At the ML-r²SCAN level, FeTiBiO5 in C2/c shows an effective mass of holes of 2.09 m0.

At the ML-r2SCAN+rVV10 level, TeO2 (2L) (remark: this method failed a lab check) shows an interfacial work of separation of 0.448 J/m2.